Estimated by a model fitted to DFT

Ga7Te10(01-12) covered by ZnO2H2(001) by surrogate r2SCAN+rVV10 => work of separation per unit area 0.68 J/m2
Bi2SiO5(100) covered by PaN(100) by surrogate r2SCAN+rVV10 (remark: this method failed a lab check: work of separation) => work of separation per unit area 3.82 J/m2
Fm-3m CsH(100) on F-43m CdTe(110) by surrogate r2SCAN+rVV10 => work of separation per unit area 0.25 J/m2
P63/mmc Ho(10-11) on P6/mmm YGa2(10-11) by surrogate r2SCAN+rVV10 => work of separation per unit area 2.39 J/m2
IrO2(110) covered by Ac(100) by surrogate r2SCAN+rVV10 => work of separation per unit area 4.42 J/m2
BaCu2S2(100) covered by ScSb(100) by surrogate r2SCAN+rVV10 (remark: this method failed a lab check: work of separation) => work of separation per unit area 1.36 J/m2
MgBe2N2(10-11) covered by AuZn(110) by surrogate r2SCAN+rVV10 (remark: this method failed a lab check: work of separation) => work of separation per unit area 0.89 J/m2
Gd2Sn2O7(110) covered by rhombohedral GeTe(11-20) by surrogate r2SCAN+rVV10 => work of separation per unit area 0.54 J/m2
MoSe2(0001) covered by Ti3InN(110) by surrogate r2SCAN+rVV10 (remark: this method failed a lab check: work of separation) => work of separation per unit area 1.8 J/m2
YRh2(110) covered by Pt(111) by surrogate r2SCAN+rVV10 => work of separation per unit area 4.2 J/m2
ScAuSn(110) covered by hexagonal Si3N4(10-10) by surrogate r2SCAN+rVV10 => work of separation per unit area 2.16 J/m2
MgCl2(0001) covered by Nb2AlC(0001) by surrogate r2SCAN+rVV10 (remark: this method failed a lab check: work of separation) => work of separation per unit area 0.27 J/m2
HfW2(100) covered by LaSn3(100) by surrogate r2SCAN+rVV10 => work of separation per unit area 3.5 J/m2
AlSb(111)A covered by Pt(111) by surrogate r2SCAN+rVV10 (remark: this method failed a lab check: work of separation) => work of separation per unit area 3.02 J/m2
P63/mmc Sm(0001) on I41/amd Mo2N(001) by surrogate r2SCAN+rVV10 => work of separation per unit area 3.28 J/m2
Fe(110) covered by NbGa3(112) by surrogate r2SCAN+rVV10 => work of separation per unit area 3.77 J/m2
R-3m RbLuO2(0001) on I-42d AgAlSe2(110) by surrogate r2SCAN+rVV10 => work of separation per unit area 0.27 J/m2
PtSi(011) covered by HfB2(11-20) by surrogate r2SCAN+rVV10 => work of separation per unit area 3.88 J/m2
AgLaOS(102) covered by Au(110) by surrogate r2SCAN+rVV10 (remark: this method failed a lab check: work of separation) => work of separation per unit area 1.35 J/m2
CsHgF3(100) covered by BeO2H2(001) by surrogate r2SCAN+rVV10 => work of separation per unit area 1.35 J/m2
GaAs(111)B covered by Rb2Se3(110) by surrogate r2SCAN+rVV10 => work of separation per unit area 0.62 J/m2
I4/mmm Pt2Si(101) on R-3m RbHoO2(10-11) by surrogate r2SCAN+rVV10 (remark: this method failed a lab check: work of separation) => work of separation per unit area 0.8 J/m2
triclinic HfZrO4(101) [baddeleyite (-101)] covered by NiGe(011) by surrogate r2SCAN+rVV10 (remark: this method failed a lab check: work of separation) => work of separation per unit area 1.3 J/m2
Ni(111)–B2O3(01−11) (trigonal boria structure) interface by surrogate r2SCAN+rVV10 (remark: this method failed a lab check: a work of adhesion's change between two substrates) => interface separation energy 0.64 J/m2